Surrogate-model predictions

Task: estimate the ML-estimated HSE06 result for a Na interstitial defect adjacent to W on the Hf site in monoclinic hafnium(IV) oxide (remark: shallow levels aren't counted).
Answer: (1+/0) CTL above the VBM 4.52 eV